Machine-learning estimates for possibly hypothetical materials (not calculations)

We ran ML-r2SCAN+U on the (01-18) surface of Zn<sub>2</sub>V<sub>3</sub>O<sub>8</sub> [R-3m] and found that its predicted gap at face is 0.61 eV.
We ran ML-DFT (r2SCAN) on the (10-1) surface of Sr<sub>2</sub>Pd(AsO<sub>4</sub>)<sub>2</sub> [C2/m] and found that its predicted gap at face is 1.38 eV.
We ran ML-DFT (r2SCAN) on the (001) surface of ScV<sub>3</sub>O<sub>9</sub> [P2<sub>1</sub>/m] and found that its predicted gap at face is 2.51 eV.
We ran ML-DFT (r2SCAN) on the (11-20) surface of InAsTe<sub>3</sub> [R3m] and found that its predicted gap at face is 0.34 eV.
When the (100) surface of Sr2CeZnS5 [Cmc21] is calculated with ML-DFT (r2SCAN), the predicted gap at face is 0.86 eV.
When the (20-1) surface of MgBi2O4 [C2/m] is calculated with ML-DFT (r2SCAN), the predicted gap at face is 2.31 eV.
When the (01-12) surface of Mg<sub>6</sub>CdO<sub>7</sub> [R-3m] is calculated with ML-DFT (r2SCAN), the predicted gap at face is 2.86 eV.
We ran ML-r2SCAN+rVV10 on the (130) surface of Na2SiAs2 [Ibam] and found that its predicted gap at face is 1.13 eV.
We ran ML-DFT (r2SCAN) on the (001) surface of Mg<sub>3</sub>PtO<sub>2</sub>(NO<sub>3</sub>)<sub>2</sub> [C2/m] and found that its predicted gap at face is 1.85 eV.
We ran ML-r2SCAN+rVV10 on the (100) surface of Se4H12CaO10 [P21] and found that its predicted gap at face is 4.28 eV.
When the (010) surface of SnGe<sub>2</sub>F<sub>6</sub> [C2/c] is calculated with ML-r2SCAN+rVV10, the predicted gap at face is 3.96 eV.
We ran ML-r2SCAN+U on the (01-12) surface of Al<sub>5</sub>(AsO<sub>4</sub>)<sub>4</sub> [P3m1] and found that its predicted gap at face is 2.02 eV.
We ran ML-DFT (r2SCAN) on the (001) surface of YTa3O9 [Pnma] and found that its predicted gap at face is 3.17 eV.
We ran ML-DFT (r2SCAN) on the (001) surface of SrCr<sub>2</sub>O<sub>4</sub> [Pnma] and found that its predicted gap at face is 1.16 eV.
We ran ML-DFT (r2SCAN) on the (100) surface of Si(SeO<sub>3</sub>)<sub>2</sub> [P2<sub>1</sub>/c] and found that its predicted gap at face is 4.44 eV.
When the (10-14) surface of Li20MnBi3O4 [R3c] is calculated with ML-DFT (r2SCAN), the predicted gap at face is 0.42 eV.